Estimates for ideal, clean interfaces

{"formula": "monoclinic gallium oxide (100) grown on rhombohedral LaCuO2(01-12)", "xc": "ML-estimated r2SCAN+rVV10", "work of separation [J/m²]": 0.89}
{"formula": "silica(001) [I-42d] grown on monoclinic LiTa3O8(010)", "xc": "ML-estimated r2SCAN+rVV10", "work of separation [J/m²]": 2.01}
{"formula": "Pm-3m SmRh(110) on Cmc21 Zn2PN3(100)", "xc": "ML-estimated r2SCAN+rVV10", "remark": "this method failed a lab check: work of separation", "work of separation [J/m²]": 2.08}
{"formula": "trigonal selenium(10-10) grown on rhombohedral RbLaSe2(0001)", "xc": "ML-estimated r2SCAN+rVV10", "work of separation [J/m²]": 0.27}
{"formula": "cubic thallium chloride (110) grown on orthorhombic MgTe2O5(001)", "xc": "ML-estimated r2SCAN+rVV10", "work of separation [J/m²]": 0.29}
{"formula": "orthorhombic antimony trisulfide (100) grown on cubic K3OI(100)", "xc": "ML-estimated r2SCAN+rVV10", "work of separation [J/m²]": 0.79}
{"formula": "cubic barium stannate (110) grown on cubic cesium fluoride (100)", "xc": "ML-estimated r2SCAN+rVV10", "work of separation [J/m²]": 0.5}
{"formula": "cerium(001) on a carbon(110) (diamond type) substrate", "xc": "ML-estimated r2SCAN+rVV10", "remark": "this method failed its lab check", "work of separation [J/m²]": 4.3}
{"formula": "hexagonal yttrium disilicide (11-20) grown on tetragonal molybdenum disilicide (110)", "xc": "ML-estimated r2SCAN+rVV10", "work of separation [J/m²]": 2.47}
{"formula": "gold(001) on a β-NaFeO2-structured lithium gallate (100) substrate", "xc": "ML-estimated r2SCAN+rVV10", "remark": "this method failed a lab check: a work of adhesion's change between two substrates", "work of separation [J/m²]": 1.37}
{"formula": "hexagonal rhenium(10-10) grown on tetragonal SrGa4(103)", "xc": "ML-estimated r2SCAN+rVV10", "work of separation [J/m²]": 2.93}
{"formula": "orthorhombic Na3AgO2(001) grown on tetragonal zinc silicon arsenide (100)", "xc": "ML-estimated r2SCAN+rVV10", "work of separation [J/m²]": 0.35}
{"formula": "orthorhombic Ag2BaSnSe4(010) grown on orthorhombic barium bromide (001)", "xc": "ML-estimated r2SCAN+rVV10", "work of separation [J/m²]": 0.38}
{"formula": "trigonal discandium carbide (0001) grown on tantalum nitride (11-20) [P-62m]", "xc": "ML-estimated r2SCAN+rVV10", "work of separation [J/m²]": 4.2}
{"formula": "cubic iridium(100) grown on cubic sodium chloride (100)", "xc": "ML-estimated r2SCAN+rVV10", "remark": "this method failed a lab check: work of separation", "work of separation [J/m²]": 0.6}
{"formula": "tetragonal platinum manganese (001) grown on hexagonal Ti2InN(0001)", "xc": "ML-estimated r2SCAN+rVV10", "work of separation [J/m²]": 4.19}
{"formula": "P6/mmm HfB2(10-11) on Pnma Ir2Si(001)", "xc": "ML-estimated r2SCAN+rVV10", "work of separation [J/m²]": 4}
{"formula": "orthorhombic dinickel silicide (001) grown on hexagonal titanium(0001)", "xc": "ML-estimated r2SCAN+rVV10", "work of separation [J/m²]": 4.82}
{"formula": "P-3m1 Sc2C(0001) on I41/amd ZrSiO4(100)", "xc": "ML-estimated r2SCAN+rVV10", "remark": "this method failed a lab check: work of separation", "work of separation [J/m²]": 2.07}
{"formula": "orthorhombic YGe3(001) grown on cubic V3Sn(111)", "xc": "ML-estimated r2SCAN+rVV10", "work of separation [J/m²]": 3.39}
{"formula": "molybdenum(110) on an olivine-structured beryllium aluminate (101) substrate", "xc": "ML-estimated r2SCAN+rVV10", "remark": "this method failed a lab check: a work of adhesion's change between two substrates", "work of separation [J/m²]": 2.04}
{"formula": "Fm-3m Rb2O(111) on Pnma CaSnO3(010)", "xc": "ML-estimated r2SCAN+rVV10", "work of separation [J/m²]": 0.7}
{"formula": "orthorhombic InGaN2(010) [wurtzite (10-10)] grown on tetragonal AlGaAs2(112) [zincblende (110)]", "xc": "ML-estimated r2SCAN+rVV10", "work of separation [J/m²]": 2.22}
{"formula": "hexagonal molybdenum monocarbide (11-20) grown on orthorhombic Ru2Si(010)", "xc": "ML-estimated r2SCAN+rVV10", "work of separation [J/m²]": 4.3}
{"formula": "orthorhombic Y3Ge4(001) grown on hexagonal yttrium disilicide (11-20)", "xc": "ML-estimated r2SCAN+rVV10", "work of separation [J/m²]": 1.71}
{"formula": "cubic aluminum(111) grown on cubic Ca3SnO(110)", "xc": "ML-estimated r2SCAN+rVV10", "remark": "this method failed a lab check: work of separation", "work of separation [J/m²]": 1.07}
{"formula": "Fm-3m Cu(100) on I-42d CuGaS2(103)", "xc": "ML-estimated r2SCAN+rVV10", "remark": "this method failed a lab check: work of separation", "work of separation [J/m²]": 1.75}
{"formula": "cubic cobalt disilicide (111) grown on cubic dysprosium dihydride (111)", "xc": "ML-estimated r2SCAN+rVV10", "work of separation [J/m²]": 2.92}
{"formula": "lithium(110) on a TaN-terminated tantalum nitride (0001) (ε-TaN type) substrate", "xc": "ML-estimated r2SCAN+rVV10", "remark": "this method has passed no lab check, and failed one on pairs that react", "work of separation [J/m²]": 2.86}
{"formula": "cubic HoTl(111) grown on cubic NbRh3(111)", "xc": "ML-estimated r2SCAN+rVV10", "work of separation [J/m²]": 3.49}
{"formula": "AgMg(110) on a molybdenum disilicide-structured molybdenum disilicide (101) substrate", "xc": "ML-estimated r2SCAN+rVV10", "remark": "this method has passed no lab check, and failed one on pairs that react", "work of separation [J/m²]": 2.24}
{"formula": "Pd(001) on B-ended MoB2(0001) (rhombohedral MoB2 structure)", "xc": "ML-estimated r2SCAN+rVV10", "remark": "this method has passed no lab check, and failed one on pairs that react", "work of separation [J/m²]": 4.14}